# Neural-network predictions for possibly hypothetical materials

We ran ML-PBE0 on MgNiAs4O12 (Cmmm) and found that its predicted band gap is 3.76 eV.
We ran ML-DFT-HSE06 on Cs6TaTc3Ag2Xe4F44 (C2/c) and found that its predicted band gap is 2.40 eV.
When GaIn<sub>2</sub>LiI<sub>6</sub>Cl<sub>2</sub> (P1, triclinic) is calculated with ML-DFT-HSE06, the predicted band gap is 2.95 eV.
When CdCaLi<sub>2</sub>Sb<sub>2</sub> (Pmc2<sub>1</sub>, orthorhombic) is calculated with ML-DFT-HSE06, the predicted band gap is 0.92 eV.
When CdAg<sub>2</sub>Br<sub>4</sub> (I-42m, tetragonal) is calculated with ML-DFT-HSE06, the predicted band gap is 2.83 eV.
We ran ML-HSE06+D3 on Ga4GeSb2Se (I-42m) and found that its predicted band gap is 0.74 eV.
We ran ML-DFT-HSE06 on N<sub>2</sub>Fe<sub>8</sub>Pb<sub>2</sub>BiTe<sub>3</sub>F<sub>3</sub> (R3m, rhombohedral) and found that its predicted band gap is 0.16 eV.
When ZnNa<sub>6</sub>Cl<sub>8</sub> (P4/nmm, tetragonal) is calculated with ML-DFT-HSE06, the predicted band gap is 5.72 eV.
When CoRh<sub>31</sub>O<sub>32</sub>Se<sub>16</sub> (P4mm, tetragonal) is calculated with ML-DFT-HSE06, the predicted band gap is 0.10 eV.
We ran ML-HSEsol on SmKP<sub>2</sub>S<sub>6</sub> (P2<sub>1</sub>, monoclinic) (remark: 4f levels left out) and found that its predicted band gap is 3.59 eV.
When CrGa3CoTe8 (R-3m) is calculated with ML-DFT-HSE06, the predicted band gap is 0.00 eV.
When Na<sub>5</sub>KAsH<sub>6</sub> (P1, triclinic) is calculated with ML-DFT-HSE06, the predicted band gap is 2.06 eV.
When AlGaAuCuTe<sub>4</sub> (I-4, tetragonal) is calculated with ML-DFT-HSE06, the predicted band gap is 1.18 eV.
We ran ML-DFT-HSE06 on Ca9As2Se6 (Fmmm) and found that its predicted band gap is 1.63 eV.
We ran ML-DFT-HSE06 on Fe<sub>2</sub>B<sub>2</sub>Te<sub>5</sub> (P-3m1, trigonal) and found that its predicted band gap is 0.00 eV.
We ran an ML model of an optimally tuned hybrid with spin-orbit coupling on B<sub>2</sub>SiO<sub>4</sub>Se (Pbcm, orthorhombic) and found that its predicted band gap is 6.42 eV.